compound  space group  case  theory  remark  result
PtSnTe  Pca21, No. 29  -  ML-r2SCAN  without LO-TO splitting  top optical phonon 187 cm-1
a-Mg0.73Si0.27O1.27  -  -  ML-r2SCAN  a learned potential made the glass  static dielectric constant 8.6
Y2Zr2O5S2  I4/mmm, No. 139  V_O  ML-HSE06  further charges may be stable  transition level above valence band (0/-1) 3.06 eV
Pt3Si–AlN(10-10) interface  -  -  ML-r2SCAN  -  interface energy 1.58 J/m²
Sn2Hf6Zn  I4/mmm  -  ML-LDA  -  shear modulus 51 GPa
Ti2Sb  P63/mmc, No. 194  (10-12) face  ML-PBEsol  -  surface energy 1.43 J/m2
Na3SbTeS3  R3m  -  ML-r2SCAN+rVV10  -  energy of formation -0.85 eV/atom
Sr2MgSi2O7  P-421m, No. 113  -  ML-r2SCAN  -  mean lattice thermal conductivity with one isotope of each element at 300 K by the Boltzmann equation in r2SCAN 2.85 W/(m K)
K2CuMnF8  C2/m, No. 12  -  ML-r2SCAN+U  -  energy of formation -2.64 eV/atom
SrSeO4  P21/c  -  ML-r2SCAN  -  electronic permittivity by r2SCAN 2.87
a-H0.65Sn0.35 (1.936 g/cm3)  -  -  ML-r2SCAN+rVV10  a learned potential made the glass  Young's modulus 47.9 GPa
Pd4In3Al  I4/mmm  (100) surface  ML-r2SCAN  -  surface energy 0.99 J/m2
CaLaCoO4  I4mm, No. 107  -  ML-r2SCAN+U  -  static permittivity 19.6
ScSb3Se6  P21/c  -  ML-r2SCAN+rVV10  -  bulk modulus 29.1 GPa
Br solute in hcp Co at 400 K  -  -  ML-r2SCAN  -  free energy of segregation to grain boundaries -1.16 eV
Sr2Au4Fe3Co  P-4m2, No. 115  -  ML-r2SCAN  -  predicted band gap 0.00 eV